Values estimated by a neural network for known or invented materials (not first-principles results).

| formula | symmetry | method | remark | estimated fundamental gap including spin–orbit effects [eV] |
|---|---|---|---|---|
| Ce₁₂Y₁₂Ni₆Ag₃Pd₁₀ | R3, rhombohedral | ML-r2SCAN meta-GGA | - | 0.00 |
| Fr₃UCl₆ | C2/m, monoclinic | ML-r2SCAN+rVV10 | - | 1.17 |
| YAgCuS₃ | P2₁/m, monoclinic | ML-r2SCAN+rVV10 | - | 0.01 |
| ZrV(ClO₄)₂ | C2/m, monoclinic | ML-r2SCAN+U | - | 1.41 |
| chromium(III) molybdate (Cr₂Mo₃O₁₂) | Pbcn, orthorhombic | ML-r2SCAN+U | - | 2.94 |
| ZrSn₃Ge₄O₁₂ | R3̄, rhombohedral | ML-HSE06 hybrid DFT | - | 3.31 |
| SnTa₂O₆ | P3̄1m, trigonal | ML-HSE06 hybrid DFT | - | 2.84 |
| LiHg3As4BrCl2O16 | Cc | ML-HSE06 hybrid DFT | - | 3.35 |
| In₃Te₂S₂Cl | C2/m, monoclinic | ML-HSE06 hybrid DFT | - | 1.54 |
| Dy₃Nb₄Cr₃O₁₉ | Fm3̄m, cubic | ML-r2SCANh | 4f levels left out | 2.89 |
| Na4Ba2CaAs4 | Immm | ML-HSE06 hybrid DFT | - | 0.70 |
| Sr₇Cr₄O₁₉ | C2/m, monoclinic | ML-HSE06 hybrid DFT | - | 2.57 |